SrLaSbTe (R3m), Mn on La's site by ML-r²SCAN+rVV10 with HSE06 band edges (remark: further charges may be stable) → (1+/0) thermodynamic transition level above the valence band edge 0.0 eV
cubic LiIn2Mo4F21 (Fm-3m) by ML-r²SCAN+U → me* 13 mₑ
tetragonal Ba4Zr5Mn6S20 (P4_122) by ML-r²SCAN+rVV10 → ΔHf -1.8 eV per atom
non-crystalline Ge-Bi-Ag (29 at.% Bi and 5 at.% Ag, balance Ge) by ML-r²SCAN+rVV10 (remark: a learned potential made the glass) → Young's modulus 51 GPa
Pr2TePdS4O7 (I4/mmm) by ML-r2SCAN meta-GGA → low-frequency dielectric constant 13
BeMoO4 (P2/c), interstitial Mo by ML-r²SCAN with HSE06 band edges (remark: further charges may be stable) → (1+/0) thermodynamic transition level above the valence band edge 3.1 eV
Sn (Fd-3m), dilute Ge solute by ML-r2SCAN meta-GGA → dissolution energy from the elemental solute 0.3 eV
CaCr2O7 (P21) by ML-HSE06 hybrid DFT → predicted Eg 3.9 eV